Machine-learning estimates, not calculations

At the ML-estimated r2SCAN level, Bi_C bound to a nearest-neighbour C vacancy with charge -1 in SiC (P63mc) (4H) shows a kinetic barrier to long-range diffusion of 4.89 eV.
At the surrogate r2SCAN level, the +3 state of the interstitial P atom in Al2O3 (corundum) shows a migration barrier of 2.78 eV.